Compound; Space group; Theory; Reflectance (450 nm) [%]
CaYGe2; No. 63; ML-r2SCAN; 44.5
ZrNiIn; No. 190; ML-r2SCAN; 52.9
Sn4SbSeO2; No. 10; ML-r²SCAN+rVV10; 55.5
ordered Zr0.5Ti0.5Ge; No. 31; ML-r2SCAN; 44.9
NaMn6Nb2Al5Ga10; No. 139; ML-r2SCAN; 51.2
La3Sn3I2; C2/m; ML-r²SCAN+rVV10; 39.6
Nb2Pd9In; P4/mmm; ML-r2SCAN; 62.2
Ti4ZnPN2; P-6m2; ML-r2SCAN; 51.5
Sr2MgGa3; Fmmm; ML-r2SCAN; 43.1
Te2SbAs; No. 160; ML-r²SCAN+rVV10; 69.3
ScHf2AlN; No. 123; ML-r2SCAN; 54.7
Ba2LaAl9Cu12Pt6; No. 115; ML-r2SCAN; 49.6
La3GeTe3Pd2S3; No. 25; ML-r2SCAN; 34.4
Sr8Pd2In; No. 12; ML-r2SCAN; 46.6
La5C3O; I4/mcm; ML-r2SCAN; 34.8
Sc2Al4Ga3; No. 12; ML-r2SCAN; 64.8
PdRh3Te6; No. 146; ML-r2SCAN; 52.2
WMn5Al6Si6; No. 99; ML-r2SCAN; 50.4
Sc2Tl3Cu9SO6; P4/mmm; ML-r²SCAN+rVV10; 32.9
UZr7B16; No. 191; ML-r2SCAN; 48.3
SrPd3Cu9; C2/m; ML-r2SCAN; 53.0
Zn10Cu3Ag2; No. 10; ML-r2SCAN; 73.0
Ca2AuGeZn2; No. 69; ML-r2SCAN; 49.4
Lu2AgAl; No. 123; ML-r2SCAN; 51.3